Predictions of a model fitted to DFT for materials that may not exist (not simulated directly):

compound & space group & functional & remark & predicted band gap [eV] \\
\hline
Sn4PaGdO12 & C2/m & ML-HSE06 & - & 4.14 \\
LiCaBr5 & Pnma & ML-HSE06 & - & 2.57 \\
BaTi8O16 & Pm & ML-HSE06 & - & 1.07 \\
NiK2Ge5S12 & C2/m & ML-HSE06 & - & 2.57 \\
SrDy2Al2O9 & P-31m & ML-HSE06 & 4f levels left out & 5.27 \\
In2HfO5 & P2_1/c & ML-HSE06 & - & 3.44 \\
Al7ScP8 & P-4m2 & ML-GW (G0W0@r2SCAN) & - & 2.58 \\
NO3MoF5 & Cm & ML-HSE06 & - & 5.10 \\